ML-r2SCAN gives a neutral missing oxygen atom in Ag6GeO4(SeO4) (I41/amd) (in the oxygen-rich limit) a defect formation energy of 1.31 eV.
ML-r2SCAN gives a neutral V vacancy in LiV2O5 (Cmcm) (V-rich) a defect formation energy of 6.38 eV.
ML-r2SCAN gives a neutral missing oxygen atom in HgGe(PO4)2 (Cc) (in the oxygen-rich limit) a defect formation energy of 3.11 eV.
ML-r2SCAN predicts that a neutral missing oxygen atom in thallium(I) periodate (I41/a) (in the oxygen-rich limit) has a defect formation energy of 0.36 eV.
ML-r2SCAN gives a neutral N vacancy in Li2ScZrN3 (P21/m) (N-rich) a defect formation energy of 3.87 eV.
ML-r2SCAN predicts that a neutral O vacancy in Na14Mg2O9 (P-3) (O-rich) has a defect formation energy of 5.22 eV.
ML-r2SCAN predicts that a neutral missing nitrogen atom in Li2Zr3N4 (P3m1) (in the nitrogen-rich limit) has a defect formation energy of 4.01 eV.
ML-r2SCAN gives a neutral Nd vacancy in BaNd4Co5Si15 (I4) (Nd-rich) a defect formation energy of 4.58 eV.
ML-r2SCAN predicts that a neutral F vacancy in ZnZr2F10 (C2/c) (F-rich) has a defect formation energy of 5.76 eV.
ML-r²SCAN+rVV10 gives a neutral Li vacancy in Na4LiAt5 (R-3m) (Li-rich) a defect formation energy of 2.99 eV.
ML-PBEsol predicts that a neutral Ca vacancy in CaPdGa3 (Cmcm) (Ca-rich) has a defect formation energy of 3.41 eV.
ML-r2SCAN predicts that a neutral missing aluminum atom in Au4AlS2 (P-3) (in the aluminum-rich limit) has a defect formation energy of 3.03 eV.